ML-r2SCAN+rVV10 gives AgInSnSe4 in I-4 a highest longitudinal phonon frequency at gamma of 241 cm-1.
ML-DFT-r2SCAN gives PdSi3B2 in I4/m a highest longitudinal phonon frequency at gamma of 805 cm-1.
ML-r2SCAN+U predicts that pyrite-type magnesium dioxide has a highest longitudinal phonon frequency at gamma of 872 cm-1.
ML-DFT-r2SCAN predicts that NiF2 in P21/c has a highest longitudinal phonon frequency at gamma of 543 cm-1.
ML-DFT-r2SCAN predicts that NaAgXeO2 in I41/amd has a highest longitudinal phonon frequency at gamma of 585 cm-1.
ML-r2SCAN+rVV10 predicts that AgSnBTe3 in Cm has a highest longitudinal phonon frequency at gamma of 665 cm-1.
ML-DFT-r2SCAN predicts that CsClO3 in R3c has a highest longitudinal phonon frequency at gamma of 1034 cm-1.
ML-DFT-r2SCAN predicts that CaSnAs2 in I-42d has a highest longitudinal phonon frequency at gamma of 257 cm-1.
ML-DFT-r2SCAN gives LiCa2YHf3ZrO12 in P-1 a highest longitudinal phonon frequency at gamma of 781 cm-1.
ML-r2SCAN+rVV10 predicts that KYSiS4 in P2_1 has a highest longitudinal phonon frequency at gamma of 602 cm-1.
ML-DFT-r2SCAN predicts that lithium iodate in R3c has a highest longitudinal phonon frequency at gamma of 835 cm-1.
ML-r2SCAN+rVV10 gives ZnHgTe2 in P-4m2 a highest longitudinal phonon frequency at gamma of 186 cm-1.
ML-r2SCAN+rVV10 predicts that K4Ru2OCl10 in I4/mmm has a highest longitudinal phonon frequency at gamma of 924 cm-1.
ML-r2SCAN+rVV10 predicts that Ba4In2Te2O5 in P4/mbm has a highest longitudinal phonon frequency at gamma of 594 cm-1.
ML-r2SCAN+U gives Nd2CoPdO6 in P2_1/c a highest longitudinal phonon frequency at gamma of 617 cm-1.
ML-r2SCAN+rVV10 gives Fr3Bi2Cl9 in R-3c a highest longitudinal phonon frequency at gamma of 271 cm-1.
ML-DFT-r2SCAN gives SrTmAgSe2S in Cmcm a highest longitudinal phonon frequency at gamma of 272 cm-1.
ML-DFT-r2SCAN gives BaMgPF in Pm a highest longitudinal phonon frequency at gamma of 420 cm-1.
ML-DFT-r2SCAN predicts that Cs3ScTi2Al4O13 in C2/c has a highest longitudinal phonon frequency at gamma of 975 cm-1.
ML-r2SCAN+rVV10 gives Zn3BeTe4 in P-43m a highest longitudinal phonon frequency at gamma of 430 cm-1.
ML-r2SCAN+rVV10 gives Ba6Sr2AlSb9Se18S5 in Pnma a highest longitudinal phonon frequency at gamma of 413 cm-1.
ML-DFT-r2SCAN predicts that Bi4CdO9 in C2/c has a highest longitudinal phonon frequency at gamma of 632 cm-1.
ML-r2SCAN+U gives Rb2Zn2Ni5F18 in P2_1/c a highest longitudinal phonon frequency at gamma of 582 cm-1.
ML-DFT-r2SCAN predicts that Ca2LaNbN4 in Pmn2_1 has a highest longitudinal phonon frequency at gamma of 791 cm-1.